Output of a DFT surrogate for possibly hypothetical materials:

Within ML-r2SCAN+rVV10, a neutral N vacancy in C10H12Br2CuN4O2 in P-1 (N-rich) is found to have a formation energy of 1.35 eV.

Li6Ga3AsP2C6 in C2/m was studied in ML-r²SCAN, where its formation energy equals -0.26 eV per atom.

Within ML-r²SCAN, the (110) surface of AgIr4 in I4/m is found to have a surface energy of 2.25 J/m².

KNdTe2(10-14) [R-3m] with a CuCl(110) [F-43m] overlayer was studied in ML-r2SCAN+rVV10 with HSE06 band edges (remark: 4f levels left out), where its valence offset (film less substrate) equals -0.53 eV.

Within ML-r2SCAN+rVV10, the (11-22) surface of LaPt2Zn3 in P6/mmm is found to have a work function of 3.72 eV.

Ca4GeN4 in I41/acd was studied in ML-r²SCAN, where its shear modulus equals 55 GPa.

The (010) surface of BaMg4O5 in C2/m (from the bulk band edges) was studied in ML-HSE, where its ionization potential equals 4.87 eV.

Within ML-r²SCAN, Ni and Al on each other's sites in CaNi3Al2 in Pmma (charge: 0) is found to have an energy to exchange two nearby atoms of 1.33 eV.

Se11H17NO5 in P21 was studied in ML-r2SCAN+rVV10, where its mean electron effective mass equals 2.07 electron masses.

Within ML-r2SCAN+rVV10, Ba9Tl2PdPb3Cl30 in I4/mmm is found to have a mean electron effective mass of 6.6 electron masses.

Within ML-r2SCAN+rVV10, amorphous B72Ca23P5 oxide (remark: a learned potential made the glass) is found to have a formation energy of -2.75 eV/atom.

Within ML-r²SCAN, CaZn5Pd2S6O28 in C2/c is found to have an estimated band gap of 1.68 eV.

LaSi4Ag2 in Pbcn was studied in ML-r2SCAN+rVV10, where its bulk modulus equals 93 GPa.

Zr3Ir in contact with Ga2AsP(001) was studied in ML-r²SCAN, where its interface energy equals -0.53 J/m².

Within ML-r²SCAN, NiRh6Ir5 in Cmmm is found to have a plasma frequency of 5.56 eV.

Within ML-r²SCAN, K2VPN4 in I-4 is found to have an estimated band gap of 1.80 eV.

TiNiPd5Pt6Rh3 in P2_1 was studied in ML-r²SCAN, where its plasma frequency equals 3.63 eV.

N on Pb's site in CsPbSn in I-42m was studied in ML-DD-RSH-CAM (remark: further charges may be stable), where its transition level above valence band (+1/0) equals 0.38 eV.

Within ML-r2SCAN+rVV10, P6/mmm LaGa2(10-11) on Pnma PtSi(101) (remark: this method failed a lab check) is found to have a work of separation of 2.47 J/m².

Within ML-HSE06 with spin–orbit coupling, Cd0.875Mg0.125Te/Cd0.8125Mg0.1875Te on In0.75Ga0.25Sb(001) (remark: this method failed a lab check) is found to have a hole barrier from the first layer into the second of 0.04 eV.

Within ML-r2SCAN+rVV10 with HSE06 band edges, a H interstitial defect (H_i) in BiInTeS2 in P2_1/m (Δμ at the growth limit of lowest defect ΔH_f) (remark: further charges may be stable) is found to have a formation energy with Fermi level in mid gap of 0.84 eV.

BeAl2Cd2Se6 in P6_3/mmc was studied in ML-r2SCAN+rVV10, where its formation energy equals -0.76 eV per atom.

Ba3GeO(010) [Pnma] covered by TiO(001) [C2/m] was studied in ML-r2SCAN+rVV10 (remark: this method failed a lab check), where its work of separation equals 1.42 J/m².

Zn0.4375Cd0.1875Mg0.375Se0.5625Te0.4375/GaAs1−xPx (x = 0.4375), coherently strained to (001)-oriented GaAs0.75P0.25 was studied in ML-HSE06 with spin–orbit coupling (remark: this method failed a lab check), where its hole barrier from the first layer into the second equals -0.15 eV.